{"formula": "RaCa(BO3)F", "sg": "Cm", "case": "F_i defect", "xc": "ML-HSE06", "remark": "further charges may be stable", "(0/-1) charge transition level below the CBM [eV]": 4.45}
{"formula": "AgScS2", "sg": "P3m1", "case": "Zr_Sc defect", "xc": "ML-r²SCAN with HSE06 band edges", "remark": "further charges may be stable", "(0/-1) charge transition level below the CBM [eV]": 0.16}
{"formula": "Sr4RhTaO8", "sg": "Cmmm", "case": "Li_Sr defect", "xc": "ML-HSE06", "remark": "further charges may be stable", "(0/-1) charge transition level below the CBM [eV]": 3.04}
{"formula": "copper indium diselenide", "sg": "Pnma", "case": "Mg_In defect", "xc": "ML-r²SCAN+rVV10 with HSE06 band edges", "remark": "further charges may be stable", "(0/-1) charge transition level below the CBM [eV]": 0.76}
{"formula": "gallium arsenide", "sg": "F-43m", "case": "As_i defect", "xc": "ML-r²SCAN with HSE06 band edges", "remark": "further charges may be stable", "(0/-1) charge transition level below the CBM [eV]": 0.39}
{"formula": "CdGa4Sb4Se", "sg": "R3m", "case": "Fe_Ga defect", "xc": "ML-HSE06", "remark": "further charges may be stable", "(0/-1) charge transition level below the CBM [eV]": 0.65}
{"formula": "calcium metagermanate", "sg": "C2/c", "case": "V_Ca defect", "xc": "ML-HSE06", "remark": "further charges may be stable", "(0/-1) charge transition level below the CBM [eV]": 3.89}
{"formula": "Sr3Ga2P4", "sg": "Pnnm", "case": "P vacancy", "xc": "ML-DD-RSH-CAM", "remark": "further charges may be stable", "(0/-1) charge transition level below the CBM [eV]": 0.28}
{"formula": "SrSnO3", "sg": "R3m", "case": "K on Sr's site", "xc": "ML-DD-RSH-CAM", "remark": "further charges may be stable", "(0/-1) charge transition level below the CBM [eV]": 3.09}
{"formula": "Cs2Sr(CO3)2", "sg": "R-3m", "case": "Cs_C defect", "xc": "ML-DD-RSH-CAM", "remark": "further charges may be stable", "(0/-1) charge transition level below the CBM [eV]": 4.76}
{"formula": "Zn5SeO4", "sg": "I-4m2", "case": "V_Se defect", "xc": "ML-HSE06", "remark": "further charges may be stable", "(0/-1) charge transition level below the CBM [eV]": 0.01}
{"formula": "BaSrY2S5", "sg": "C2/m", "case": "V_Y defect", "xc": "ML-HSE06", "remark": "further charges may be stable", "(0/-1) charge transition level below the CBM [eV]": 1.64}